Calculated results with some random noise added

ZrHfO₄ (space group Pc), F-Sc pair (FO–ScHf), compositionally ordered alloy by approximate DFT-HSE06 -> ε(2-/-) − Ev 5.2 eV
4H-SiC, Ge-Ti pair (GeSi–TiSi) by approximate DFT-HSE06 -> ε(-/0) − Ev 3.51 eV
bixbyite In2O3 (space group Ia-3), Ga on In's site by approximate DFT-HSE06 -> ε(0/+) − Ev 0.29 eV
sapphire (Al₂O₃), C-Hf pair (CO–HfAl) by approximate DFT-HSE06 (remark: C_O–Hf_Al(+4) may not be converged; the host may rearrange around C_O–Hf_Al(+4)) -> ε(3+/4+) − Ev 2.16 eV
polar orthorhombic HfO₂ (space group Pca2₁), Mg-Ti pair (MgHf–TiHf) by approximate DFT-HSE06 (remark: the host may rearrange around Mg_Hf–Ti_Hf(0)) -> ε(2-/0) − Ev 0.82 eV
beta-Ga₂O₃, H interstitial (Hᵢ) by approximate DFT-HSE06 (remark: at or just beyond a band edge in HSE06) -> ε(-/+) − Ev 3.99 eV